Approximate values from a learned model for materials that may not exist (not first-principles results).

We ran ML-r²SCAN with HSE06 band edges on ErAu on AlN(000-1) (remark: this method failed a lab check; 4f levels left out) and found that its n-type SBH is 2.0 eV.